Predictions of a model fitted to DFT.

With ML-r2SCAN meta-GGA, we obtain for a V<sub>Mg</sub><sup>0</sup> center in rocksaline MgMoN<sub>2</sub> (Mg-rich) a formation energy of 2.28 eV. With ML-r2SCAN meta-GGA, we obtain for a V<sub>O</sub><sup>0</sup> center in LiSc(CO<sub>3</sub>)<sub>2</sub> [R-3] (O-rich) a formation energy of 4.76 eV. Calculations on a neutral V vacancy in ZrVSn [P4/nmm] (V-rich) with ML-r2SCAN meta-GGA yield a formation energy of 1.68 eV. With ML-r2SCAN meta-GGA, we obtain for a V<sub>Ni</sub><sup>0</sup> center in Ca<sub>3</sub>Ag<sub>2</sub>Ni<sub>9</sub> [Pmmn] (Ni-rich) a formation energy of 0.49 eV. Calculations on a V<sub>Mo</sub><sup>0</sup> center in Ta<sub>2</sub>NbMo [P4/mmm] (Mo-rich) with ML-r2SCAN meta-GGA yield a formation energy of 3.18 eV. With ML-r2SCAN meta-GGA, we obtain for a neutral vacancy on the oxygen sublattice in FeGa7NdAs9O36 [C2, No. 5] (at the O-rich extreme) a formation energy of 2.47 eV. With ML-DFT (PBEsol), we obtain for a V<sub>Pd</sub><sup>0</sup> center in BaPdPt<sub>2</sub> [R-3m] (Pd-rich) a formation energy of 0.75 eV. Calculations on a V<sub>O</sub><sup>0</sup> center in Ra<sub>2</sub>CuAmO<sub>6</sub> [I4/mmm] (O-rich) with ML-HSE06 hybrid DFT yield a formation energy of 1.52 eV. Calculations on a neutral Mg vacancy in CaLaMgSn [F-43m] (Mg-rich) with ML-r2SCAN meta-GGA yield a formation energy of 0.12 eV. Calculations on a V<sub>K</sub><sup>0</sup> center in KLiMnS<sub>2</sub> [I-4m2] (K-rich) with ML-r2SCAN+rVV10 yield a formation energy of 3.42 eV. Calculations on a V<sub>O</sub><sup>0</sup> center in CoTi<sub>2</sub>Ir<sub>3</sub>O<sub>12</sub> [Cmmm] (O-rich) with ML-r2SCAN meta-GGA yield a formation energy of 2.84 eV. Calculations on a V<sub>Si</sub><sup>0</sup> center in Cu<sub>2</sub>Au<sub>2</sub>SiSe<sub>4</sub> [I222] (Si-rich) with ML-r2SCAN meta-GGA yield a formation energy of 2.64 eV. With ML-r2SCAN meta-GGA, we obtain for a V<sub>N</sub><sup>0</sup> center in Ti<sub>13</sub>Sn<sub>8</sub>N<sub>7</sub> [R-3m] (N-rich) a formation energy of 3.44 eV. Calculations on a V<sub>O</sub><sup>0</sup> center in SrNd<sub>2</sub>CoO<sub>5</sub> [Immm] (O-rich) with ML-r2SCAN+U yield a formation energy of 5.30 eV. With ML-r2SCAN meta-GGA, we obtain for a V<sub>Tm</sub><sup>0</sup> center in TmCrGe [Amm2] (Tm-rich) a formation energy of 3.20 eV. Calculations on a V<sub>Ni</sub><sup>0</sup> center in NiZn<sub>2</sub>Al [P2/m] (Ni-rich) with ML-r2SCAN meta-GGA yield a formation energy of 1.34 eV. With ML-r2SCAN meta-GGA, we obtain for a V<sub>Ag</sub><sup>0</sup> center in AgAl [Pm-3m] (Ag-rich) a formation energy of 0.02 eV. Calculations on a V<sub>O</sub><sup>0</sup> center in Ni<sub>3</sub>WO<sub>6</sub> [R-3] (O-rich) with ML-r2SCAN meta-GGA yield a formation energy of 4.51 eV. Calculations on a V<sub>Li</sub><sup>0</sup> center in LiPd<sub>2</sub>Ag<sub>2</sub> [P6<sub>3</sub>/mmc] (Li-rich) with ML-r2SCAN meta-GGA yield a formation energy of 1.84 eV. With ML-r2SCAN meta-GGA, we obtain for a neutral Si vacancy in NiSi4O9 [P-6c2] (Si-rich) a formation energy of 13.30 eV. With ML-HSE06 hybrid DFT, we obtain for a V<sub>O</sub><sup>0</sup> center in CaWO<sub>4</sub> (calcium wolframate) [P-1] (O-rich) a formation energy of 5.17 eV. Calculations on a V<sub>Ga</sub><sup>0</sup> center in Ga<sub>2</sub>O<sub>3</sub> (gallium sesquioxide) [R-3c] (Ga-rich) with ML-r2SCAN meta-GGA yield a formation energy of 9.65 eV. Calculations on a neutral Se vacancy in K2ZnTiSe4 [P1] (Se-rich) with ML-r2SCAN meta-GGA yield a formation energy of 3.34 eV. With ML-r2SCAN meta-GGA, we obtain for a neutral Sc vacancy in LuSc9Pt4Au7 [P4/mmm] (Sc-rich) a formation energy of 1.97 eV.